Estimates, from a fitted model

Columns: ML-estimated bulk modulus B [gigapascals]; ML-estimated formation enthalpy [eV/at.]; ML-estimated highest phonon frequency [cm^-1]; ML-estimated melting point [K]
Si0.87Ge0.13, 90, -0.05, 513, 1459
Cr2 Te1, 73, -0.17, 256, 1397
Al1 I1, 17, -0.49, 284, 738
In2 O5 Si1, 130, -2.38, 1026, 2012
Nd0.97La0.03P, 90, -1.71, 256, 2522
Ca1 F6 Se1, 19, -2.57, 632, 611
Mn0.98Mg0.01Ca0.0099Ba0.0001CO3, 110, -1.87, 1433, 1309
iron dinitride (FeN2), 230, 0.14, 953, 1327
indium monoxide (InO), 90, -1.59, 505, 1596
Rb1 Sb3 (space group I4/mcm), 14, -0.24, 192, 706
Al0.8Co6.12Ni0.2W0.88, 220, -0.11, 318, 1554
B2 S5 Zr1 (space group P2_1/c), 32, -0.99, 868, 1136
Tb0.6Gd1.4Zr2O7, 160, -3.80, 786, 2404
PrMnAsO0.96F0.04, 73, -2.05, 420, 1755
Ba5 Mn1 O17 P4, 70, -3.04, 1139, 1578
Cr1 O2 Tl1, 120, -1.70, 564, 1579
K14 N6 O3 V2 (space group P-3), 31, -0.82, 791, 953
scandium hexaboride (ScB6), 170, -0.41, 1286, 2430
LaSc3N4, 180, -1.94, 611, 2603
Al4 O3 W6 Yb1, 210, -0.88, 599, 2118
NaC3, 39, 0.16, 2337, 1146
Al1 Ge2 Rb1 S6, 25, -0.94, 506, 1041
zinc metagermanate (ZnGeO3), 200, -1.94, 715, 1595
Al2CS, 130, -0.79, 736, 2330
K3MnH5, 18, -0.25, 1211, 791
Ba1 O7 V2 Zn1 (space group Pnma), 56, -2.55, 962, 1222
hafnium phosphide (HfP) (space group P-6m2), 160, -1.43, 370, 2559
CaSb2.96Si0.04Cu, 54, -0.44, 222, 972
La0.1Y0.9MnSi, 90, -0.65, 344, 1724
Tb0.08Gd1.92B5, 140, -0.61, 959, 2594
C3 Sr2, 59, -0.17, 1769, 1617
LiNiAsO4, 100, -1.72, 902, 1519